Machine-learning estimates for known or invented materials (not first-principles results):

Within ML-r2SCAN+U, Mn4Ti3Ge2Se18 (C2/m, No. 12) is found to have an energy advantage of parallel spin alignment over the best alternative arrangement of -3 meV per magnetic atom. Within ML-HSE06+D3, CeIBr (R3m, No. 160) is found to have an energy advantage of parallel spin alignment over the best alternative arrangement of -1 meV per magnetic atom. AsMnO3 (Pc) was studied in ML-r2SCAN+U, where its energy advantage of parallel spin alignment over the best alternative arrangement equals -16 meV per magnetic atom. vanadium nickel sulfide (VNi2S4) (I4/mmm, No. 139) was studied in ML-revTPSS, where its energy advantage of parallel spin alignment over the best alternative arrangement equals -2 meV per magnetic atom.